Estimated by a model fitted to DFT

monoclinic HfO2, Ba_Hf-Fe_Hf complex
functional: surrogate HSE06
remark: shallow levels aren't counted
transition level above valence band (-3/-4): 3.97 eV

baddeleyite (ZrO2), Be atom occupying a Zr site paired with substitutional Sr on the Zr sublattice
functional: ML-predicted HSE06
reaction energy gain for Be_Zr(0) + Sr_Zr(0) → Be_Zr–Sr_Zr(0): 1.87 eV

orthorhombic Si2N2O, Re in interstitial configuration in charge state +2
functional: ML-estimated HSE06
kinetic barrier to long-range diffusion: 0.89 eV

α-quartz SiO2, C on Si's site next to interstitial Cr
functional: ML-estimated HSE06
remark: shallow levels aren't counted
charge transition level (-1/-2) below the conduction band minimum: 0.49 eV

rhombohedral perovskite LaAlO3, nearest-neighbor pair of a Be interstitial and Si at a La site
functional: estimated HSE06
remark: shallow levels aren't counted
+1/-1 thermodynamic level (from VBM): 4.73 eV

wurtzite AlN (space group P63mc), As_N-H_i complex
functional: estimated HSE06
remark: shallow levels aren't counted
ε(+1/-1) − E_V: 3.37 eV

wurtzite GaN, Ga monovacancy as a nearest neighbour of Nb substituting for Ga
functional: ML-HSE06
remark: shallow levels aren't counted
location of ε(-1/-2) above the valence band edge: 3.12 eV

2H-MoS2, complex of a Re atom occupying a Mo site and Sb replacing a Mo atom
functional: ML-estimated HSE06
binding energy (positive if they attract) (Re_Mo(+1) + Sb_Mo(-1) → Re_Mo–Sb_Mo(0)): 0.36 eV

c-BAs, substitutional Be on the B site as a nearest neighbour of a single F atom replacing As
functional: ML-HSE06
binding energy evaluated at the valence band's top: 2.17 eV

GaSb (space group F-43m), +2 state of interstitial Si, zinc-blende
functional: surrogate r2SCAN
migration barrier: 0.93 eV

rutile SnO2 (space group P42/mnm), Ca on the Sn sublattice immediately neighbouring an extra Cl atom between lattice sites
functional: ML-HSE06
charge-neutral pair binding energy: 3.67 eV

zircon-type HfSiO4, fluorine interstitial beside a N_O substitution
functional: ML-predicted HSE06
remark: shallow levels aren't counted
ε(+3/+2) above the valence band maximum: 1.36 eV